README: all listed values are machine-learned estimates of what the stated method would give and should not be cited as calculations or measurements. Some random noise has been added.

Q: What is the ML-predicted HSE06 pair binding strength (energy by which the neutral pair lies below its separate neutral constituents) for the Mn-on-Si substitution with interstitial Na as its nearest neighbour in SiGe? A: about 1.42 eV.
For the Ga_Si substitutional defect and Y occupying one Ge site side by side in SiGe, ML-predicted HSE06 gives the pairing energy (isolated neutral defects minus neutral pair, positive if bound) as 0.8 eV.
Entry for the complex formed when the Ru_i defect joins a monovacancy with one Zn substituted in its first shell in silicon: ML-predicted HSE06 neutral-interstitial binding energy = 3.24 eV.
For silicon containing one Ni atom in an interstitial position attached to the N3V complex (remark: all defects neutral), the incremental interstitial binding energy expected from ML-predicted HSE06 is about 1.7 eV.
The entry for the nearest-neighbour pair of Sr occupying one Ge site and a single Cr interstitial in SiGe, ordered as zinc blende (the real alloy is random) records the ML-predicted HSE06 pair binding energy (energy of the isolated neutral defects minus that of the neutral pair) as 2.4 eV.
For the Au interstitial immediately neighbouring N occupying one Si site in SiGe (remark: all defects neutral), the pair binding energy expected from ML-predicted HSE06 is 1.9 eV.
According to ML-predicted HSE06, the neutral-interstitial binding energy for the Pt_i defect held at the Te3V cluster in Ge equals about 1.8 eV.
For one C atom in an interstitial position bound to a vacancy decorated with one N on adjacent substitutional sites in silicon, the ML-predicted HSE06 capture energy (drop in energy on adding one neutral interstitial to the neutral cluster) is about 5.0 eV.
For Au at a site normally held by Ge and the Au-on-Si substitution side by side in SiGe, ordered as zinc blende (the real alloy is random), the pair binding energy (energy of the isolated neutral defects minus that of the neutral pair) expected from ML-predicted HSE06 is 0.6 eV.
For the binding energy (neutral pair relative to its separate neutral parts, positive if bound) for substitutional Zn directly beside Hf at a site normally held by Si in Si (Fd-3m), the ML-predicted HSE06 value is 0.9 eV.
As for SiGe, ordered as zinc blende (the real alloy is random) containing a single Hf atom replacing Ge and one Pd atom in an interstitial position as nearest neighbours (remark: all defects neutral), the pairwise binding energy with ML-predicted HSE06 comes out at about 2.1 eV.
